Estimates, from a fitted model

# ML-estimated linear thermal expansivity [10⁻⁶ K⁻¹]; ML-estimated θ_D [K]; ML-estimated highest Γ-point phonon frequency [cm⁻¹]
Bi$_{2}$FO$_{4}$Tb: 12.0, 301, 591
Ba$_{2.4}$Sr$_{0.6}$VO$_{4.8}$ (barium strontium vanadium oxide): 12.3, 313, 759
Mo$_{0.69}$V$_{0.31}$ intermetallic: 6.3, 438, 309
Fe$_{2}$O$_{0.636}$F$_{0.0612}$Cl$_{0.1428}$: 12.1, 332, 585
KGaSn2O6: 7.6, 442, 809
HNi$_{2}$O$_{5}$P: 10.5, 521, 2490
Eu0.95Sr0.05: 32.5, 118, 108
BaAlPt2: 11.8, 190, 291
BaAs2O6 (C222): 9.4, 375, 873
Al$_{5}$Ba$_{7}$F$_{17}$Se$_{6}$: 15.6, 287, 569
HfRe$_{13}$ intermetallic (Fm-3c, No. 226): 5.4, 343, 224
Al$_{2}$Ba$_{7}$Cl$_{3}$O$_{22}$P$_{9}$: 14.6, 337, 1092
Ba$_{3}$Sn$_{2}$O$_{2}$ (barium tin oxide): 17.9, 201, 387
Li$_{5}$Sc$_{3}$SnS$_{9}$ (lithium scandium tin sulfide): 18.2, 383, 397
C$_{2}$FeN$_{2}$ (Pn-3m, No. 224): 3.7, 306, 2211
Cd$_{2}$FeGd$_{3}$GeO$_{10}$: 8.6, 392, 721